Estimates for ideal, clean interfaces

Calculations on the MgRh₂O₄(111)/Ba₃V₂O₈(0001) interface with ML-r²SCAN+rVV10 yield a work of separation of 2 J/m². Calculations on the TaC(100)/PdSb₂(100) interface with ML-r²SCAN+rVV10 yield a work of separation of 1.2 J/m².